Estimates, from a fitted model

Columns: ML-estimated melting point [K]; ML-estimated heat conductivity [W/mK]; ML-estimated enthalpy of formation [eV/atom]; ML-estimated highest zone-center phonon frequency [cm⁻¹]; ML-estimated polycrystalline Young's modulus [GPa]
Rb$_{3}$C$_{2}$Br$_{7}$ = 520 0.58 -0.99 781 12
K$_{4}$ErBrCl$_{6}$ = 990 1.0 -2.39 261 23
NaGa(CN)$_{4}$ = 410 3.3 0.06 2287 11
Cd0.47Pb0.53F2 = 1100 1.2 -2.38 350 67
YbAsS$_{3}$ = 1200 1.3 -1.14 376 59
gadolinium silicide GdSi$_{2}$ = 1800 24 -0.61 413 110
rubidium europium chloride Rb$_{3}$EuCl$_{6}$ = 980 1.1 -2.35 254 19
LuB$_{2}$Au = 1900 26 -0.57 801 220